Estimates, from a fitted model

Columns: ML-estimated lattice parameter c [nm]; ML-estimated volume per atom [Å³]; ML-estimated rigidity modulus [GPa]
ScNb2Ga4 (space group I4/mmm): 0.587, 16.90, 79
tetragonal Co$_3$GeN (space group P-42$_1$m): 0.504, 10.62, 80
RbTlCl4 (space group I41/a): 1.448, 32.1, 4.6
hexagonal Sn$_{0.05}$Ge$_{0.95}$Au$_{2.94}$ (space group P6$_3$/mmc): 0.780, 17.18, 19
tetragonal NdAlS$_2$O (space group P4/nmm): 1.120, 17.23, 55
hexagonal CePt$_2$Zn$_3$ (space group P6/mmm): 0.4007, 17.87, 40
hexagonal Hf$_5$Al$_{0.82}$Si$_{2.18}$ (space group P6$_3$/mcm): 0.503, 18.71, 90
NdMn0.95Co1.05Si2 (space group I4/mmm): 0.982, 15.97, 79
hexagonal Au$_{3.1}$Pd$_{1.76}$Rh$_{0.15}$Sn$_{4.99}$ (space group P6$_3$/mmc): 0.948, 20.8, 26
rhombohedral Nd$_2$Ga (space group R-3m): 1.304, 27.9, 24
Rb2Mn3SiF12 (space group R-3): 0.905, 14.63, 23
tetragonal SnEuPS$_4$ (space group I4$_1$/acd): 1.190, 24.5, 18
tetragonal VPdF$_6$ (space group I4/mmm): 1.092, 13.31, 20
tetragonal SiH$_6$Cd$_2$S (space group P4$_1$2$_1$2): 0.846, 13.46, 11
rhombohedral K$_2$Pb(HS)$_6$ (space group R-3): 1.204, 19.58, 6.6
hexagonal Cu$_{0.6}$In$_{0.24}$Ge$_{0.032}$Sn$_{0.128}$ (space group P6$_3$/mmc): 1.001, 15.96, 35
Tb2Pd2Sc (space group P4/mbm): 0.4662, 22.5, 19
tetragonal NdNiPO (space group P4/nmm): 0.871, 15.73, 50
As2PrRh2 (space group P4/nmm): 0.916, 17.88, 56
ScAgTe2 (space group R-3m): 1.003, 26.5, 20
tetragonal KRu$_2$Sb$_2$ (space group I4/mmm): 1.322, 23.9, 23
tetragonal Cu$_2$Fe$_{0.05}$GeZn$_{0.95}$Se$_4$ (space group I-42m): 1.130, 21.9, 27
trigonal KCaAlF$_6$ (space group P321): 0.739, 14.07, 27
tetragonal NaFeSn (space group P4/nmm): 0.732, 21.7, 22